Estimates for ideal, clean interfaces

P-3m1 Sc2C(10-10) on Im-3m Ta(100) | estimated r2SCAN+rVV10 | ideal work of separation (W_sep): 3.48 J/m²
Fm-3m DyH2(111) on R-3 La4Ti3O12(01-12) | estimated r2SCAN+rVV10 (remark: this method failed a lab check: work of separation) | ideal work of separation (W_sep): 1.23 J/m²
film of Co2MnGe(111) on TiSe(10-10) | estimated r2SCAN+rVV10 | ideal work of separation (W_sep): 2.82 J/m²
film of AcH2(110) on InGaO3(11-20) | estimated r2SCAN+rVV10 (remark: this method failed a lab check: work of separation) | ideal work of separation (W_sep): 2.41 J/m²
film of Ca4P2O(001) on ZnTe(100) | estimated r2SCAN+rVV10 | ideal work of separation (W_sep): 0.94 J/m²
film of Nd(0001) on cubic ZnS(111)B | estimated r2SCAN+rVV10 (remark: this method failed a lab check: work of separation) | ideal work of separation (W_sep): 2.32 J/m²
film of MoB2(10-11) on WC(10-10) | estimated r2SCAN+rVV10 | ideal work of separation (W_sep): 5.82 J/m²
film of hexagonal NbN(10-10) on hexagonal CdS(10-10) | estimated r2SCAN+rVV10 (remark: this method failed a lab check: work of separation) | ideal work of separation (W_sep): 0.53 J/m²
Fd-3m MgSc2S4(110) on F-43m TiPtSn(110) | estimated r2SCAN+rVV10 | ideal work of separation (W_sep): 1.26 J/m²
film of CuAu3(100) on LiTl(100) | estimated r2SCAN+rVV10 | ideal work of separation (W_sep): 2.07 J/m²
Pm-3m Ti3AlC(100) on Fm-3m KBr(100) | estimated r2SCAN+rVV10 (remark: this method failed a lab check: work of separation) | ideal work of separation (W_sep): 0.45 J/m²
film of TiO(001) on NbAs(001) | estimated r2SCAN+rVV10 | ideal work of separation (W_sep): 2.95 J/m²
I41/amd WB(001) on P4/mmm MnPd(101) | estimated r2SCAN+rVV10 | ideal work of separation (W_sep): 3.45 J/m²
film of Ir3Ge7(100) on Fe3C(110) | estimated r2SCAN+rVV10 | ideal work of separation (W_sep): 2.83 J/m²
Fd-3m LaRh2(111) on Fm-3m Yb(100) | estimated r2SCAN+rVV10 | ideal work of separation (W_sep): 2.06 J/m²
film of Co2FeAl(100) on FePt(101) | estimated r2SCAN+rVV10 | ideal work of separation (W_sep): 4.1 J/m²